Surrogate-model predictions

estimated r2SCAN+rVV10 predicts that BaCl2(100) [Pnma] on top of PbTe(100) [Fm-3m] has a work of separation of 0.46 J/m².
estimated r2SCAN+rVV10 predicts that NdHg(111) [Pm-3m] on top of SrSb2O6(11-20) [P-31m] (remark: this method failed a lab check: work of separation) has a work of separation of 3.39 J/m².
estimated r2SCAN+rVV10 predicts that Ni3N(10-11) [P6322] on top of SiS2(100) [Ibam] (remark: this method failed a lab check: work of separation) has a work of separation of 1.32 J/m².
estimated r2SCAN+rVV10 predicts that Mg(10-10) [P63/mmc] on top of HfB12(110) [Fm-3m] has a work of separation of 2.76 J/m².
estimated r2SCAN+rVV10 predicts that Pb(100) [Fm-3m] on top of Na3Sb(10-10) [P63/mmc] (remark: this method failed a lab check: work of separation) has a work of separation of 0.44 J/m².
estimated r2SCAN+rVV10 gives Cmcm BaPd(010) on Pnna GeAsSe(001) (remark: this method failed a lab check: work of separation) a work of separation of 1.04 J/m².
estimated r2SCAN+rVV10 predicts that Fm-3m Al(111) on Fm-3m Cs2SnCl6(100) (remark: this method failed a lab check: work of separation) has a work of separation of 0.2 J/m².
estimated r2SCAN+rVV10 predicts that C2/c Ta6S(100) on P-3m1 Ti2O(0001) has a work of separation of 4.08 J/m².
estimated r2SCAN+rVV10 predicts that Cd(0001) [P63/mmc] on top of Er(10-10) [P63/mmc] has a work of separation of 1.96 J/m².
estimated r2SCAN+rVV10 gives SrZrO3(110) [Pm-3m] on top of KAgO(110) [I4/mmm] a work of separation of 0.62 J/m².
estimated r2SCAN+rVV10 predicts that Ta2Si(101) [I4/mcm] on top of YMg(100) [Pm-3m] has a work of separation of 2.96 J/m².
estimated r2SCAN+rVV10 gives Ni3Se2(01-12) [R32] on top of CuTe(001) [Pmmn] a work of separation of 0.27 J/m².
estimated r2SCAN+rVV10 predicts that P-62m TaN(10-10) on Im-3m Cs(110) has a work of separation of 1.13 J/m².
estimated r2SCAN+rVV10 gives CoSi2(110) [Fm-3m] on top of NbB(010) [Cmcm] a work of separation of 4.33 J/m².
estimated r2SCAN+rVV10 predicts that CuAl2(101) [I4/mcm] on top of BaMg2Bi2(10-11) [P-3m1] (remark: this method failed a lab check: work of separation) has a work of separation of 0.99 J/m².
estimated r2SCAN+rVV10 gives Ag(100) [Fm-3m] on top of IrF3(10-14) [R-3c] (remark: this method failed a lab check: work of separation) a work of separation of 2.18 J/m².